ML-r²SCAN+rVV10 predicts that hexagonal Mg(101̄0) deposited on cubic YbIn(111), lattice match 3 has a contact potential difference V_CPD of -0.08 eV.
ML-r²SCAN+rVV10 predicts that R-3m PdCoO2(0001) on R-3m Sb(01-15) has a contact potential difference V_CPD of 0.31 eV.